{"compound": "Nb3Rh on top of Ge(110)", "method": "ML-r2SCAN", "specific interface energy γi [J/m^2]": 0.49}
{"compound": "B4 Ni1 Sc1(021) slab", "space_group": "Cmmm", "method": "ML-RPBE", "RPBE adsorption energy of N [eV]": -0.88}